Estimates, from a fitted model

Columns: ML-estimated bulk modulus [GPa]; ML-estimated linear thermal expansion coefficient [ppm/K]; ML-estimated volume per atom [Å³]
C0.94Ge0.06 | 334, 2.3, 6.75
Eu6NaMg3H19 | 40.8, 19.0, 12.15
SrYbSn4N7 (space group P63mc) | 142, 7.4, 13.87
CdAlCsF6 | 47.9, 15.7, 15.49
Nb2CI | 101, 9.8, 17.62
Fe3P0.76S0.24 | 155, 11.7, 11.79
S2MoF12 | 11.0, 31.6, 14.55
MnAsSe3 | 32.6, 13.4, 23.8
Sr2NiO2Co2Se2 | 68, 16.0, 16.66
Mn1.5Al1.5Ge (space group P-6m2, No. 187) | 96, 15.2, 14.73
BeTm2O4 | 149, 8.0, 12.28
ZnLiH3 (space group Pm-3m, No. 221) | 36.8, 28.2, 8.51
InAsP6O19 | 46.6, 11.7, 12.87
MgClF | 49.7, 17.2, 16.23
Rh6Ca | 191, 9.1, 15.72
Si0.7Tl0.3 | 62, 11.6, 21.8
RuMnS | 127, 11.6, 14.77
PbY3O (space group Pm-3m, No. 221) | 91, 12.8, 21.8
Pd7Zn12 | 128, 16.8, 14.45
MoBa2As2O10 (space group P-1, No. 2) | 57, 11.7, 15.37
ZnRb2H4 | 13.8, 32.3, 19.29
Pr2.7Nb1.3O6.91 (space group Fd-3m, No. 227) | 133, 9.5, 14.52
Cu5B2H5 | 79, 19.7, 8.79
CsSb12Ir4 | 98, 9.4, 25.2